Crystal; Functional; Remark; Result
cubic LaSb (100)/hexagonal K3As (0001) Schottky contact, fit 2; ML-r2SCAN+rVV10 with HSE06 band edges; this method failed a lab check; n-type barrier height 0.25 eV
tetragonal MoO2 (101) on top of tetragonal Cu2CdGeSe4 (001); ML-r2SCAN+rVV10; this method failed a lab check; W_sep 0.91 J/m2